Machine-learning estimates for real and hypothetical materials (not simulated directly):

When Li<sub>2</sub>NpO<sub>6</sub>Sc (R3) is calculated with ML-r2SCAN meta-GGA, the maximum local moment m<sub>max</sub> is 0.9 Bohr magnetons.

When Gd<sub>2</sub>OTmZr (Cc) is calculated with ML-r2SCAN meta-GGA, the R(633 nm) is 54 %.